ML estimates for materials that may not exist (not first-principles results).

Pd5Au4Sn in P4/m was studied in ML-r2SCAN, where its compression modulus equals 166 GPa.
Within ML-r2SCAN, Li₁₃BHf₅N₁₂ in P31m is found to have a rigidity modulus of 116 GPa.
Within ML-r2SCAN with HSE06's shift, a-Nb₄₉As₂₈S₂₃ (remark: a learned potential made the glass; this method failed a lab check) is found to have a predicted band gap energy by the Tauc method of 2.43 eV.
Fe6H21Pt3C18N25 in P-3m1 was studied in ML-r2SCAN+rVV10, where its hole effective mass m_p* equals 5.8 mₑ.
Li₂TlF₅ in P2₁/c was studied in ML-r2SCAN+rVV10, where its rigidity modulus equals 24.7 GPa.
amorphous Fe78W9Hf8P5 was studied in ML-r2SCAN (remark: a learned potential made the glass), where its dens. equals 9.74 g/cm³.
Within ML-r2SCAN, ZnMo₃O₇ in R3 is found to have a static dielectric constant κ of 15.7.
amorphous Ge23S56Se21 was studied in ML-r2SCAN+D3 (remark: a learned potential made the glass), where its predicted bandgap energy with band tails omitted equals 2.22 eV.
Within an ML model of the study of adsorption in HSE06 (starting from r2SCAN's structures), the (112) surface of CaCoPd5Sb in P4/mmm is found to have an OH adsorption energy (HSE06) of -0.38 eV.
Pnma BiF3(100) on C2221 Y3TaO7(110) was studied in ML-r2SCAN+rVV10 with HSE06 band edges, where its band offset VBM(film) − VBM(substrate) equals -1.26 eV.
Within ML-r2SCAN, Sr(OH)₂ in C2/c (remark: without LO-TO splitting) is found to have a top zone-centre optical mode of 3775 cm⁻¹.
the Ti₂N/ZnO(0001) interface was studied in ML-r2SCAN with HSE06 band edges (remark: this method failed a lab check), where its n-type Schottky barrier height equals -0.42 eV.
Co on Nb's site in LaNbO4 in I41/a was studied in ML-DD-RSH-CAM (remark: further charges may be stable), where its (-1/0) charge transition level above the VBM equals 2.05 eV.
Lu5Si3 on AlN(10-10) was studied in ML-r2SCAN with HSE06 band edges (remark: this method failed a lab check), where its n-type Schottky barrier height equals 2.33 eV.
Within ML-r2SCAN+rVV10 with HSE06 band edges, TaC(100)/monolayer BiOBr (remark: this method failed a lab check) is found to have an n-type Schottky barrier height of -0.59 eV.
Within ML-r2SCAN, the K_Cs + Cs_K antisite pair in CsK₂P in Fm-3m (charge: 0) is found to have an E_f (close antisite pair) of 0.17 eV.